Surrogate-model predictions

YZn (100)/SnSe2 (0001) interface by surrogate r2SCAN+rVV10 (remark: this method failed a lab check: work of separation) => work of separation 4.3 J/m²